a-HfAlOxNy (Hf:Al = 83:17, O:N = 80:20) by ML-r2SCAN+rVV10 (remark: a learned potential made the glass) => formation energy -3.2 eV/atom
a-Ga₀.₃₇B₀.₃₅Ti₀.₂₈O₁.₆₄ by ML-r2SCAN+rVV10 (remark: a learned potential made the glass) => formation energy -2.6 eV/atom
a-Ta₀.₆₅Al₀.₂₄Ba₀.₁₁O₂.₀₉₅ by ML-r2SCAN+rVV10 (remark: a learned potential made the glass) => formation energy -3.1 eV/atom
Mo₀.₇₅Fe₀.₀₇B₀.₁₈ metallic glass by ML-DFT (r2SCAN) (remark: a learned potential made the glass) => formation energy 0.2 eV/atom
a-In₀.₇₇Si₀.₁Zn₀.₀₈Nb₀.₀₅O₁.₅₆ by ML-r2SCAN+rVV10 (remark: a learned potential made the glass) => formation energy -2.0 eV/atom
Ni₀.₆₃Cu₀.₁₃B₀.₂₄ metallic glass by ML-DFT (r2SCAN) (remark: a learned potential made the glass) => formation energy -0.1 eV/atom
a-La₀.₃₈Sb₀.₅₆Se₀.₀₆ by ML-r2SCAN+rVV10 (remark: a learned potential made the glass) => formation energy -0.9 eV/atom
a-La₀.₆₄Nb₀.₂₃Si₀.₁₃O₁.₇₉₅ by ML-r2SCAN+rVV10 (remark: a learned potential made the glass) => formation energy -3.5 eV/atom